Surrogate-model predictions

formula & case & method & result \\
\hline
hexagonal BN & nearest-neighbour pair of Si at a site normally held by B and Ca at a site normally held by B & surrogate HSE06 & reaction energy gain for Ca_B(-1) + Si_B(+1) → Ca_B–Si_B(0) 1.47 eV \\
wurtzite AlN & B on the Al sublattice immediately neighbouring substitutional La on the Al site & ML-HSE06 & complex binding energy with E_F at the valence band's top 0.42 eV \\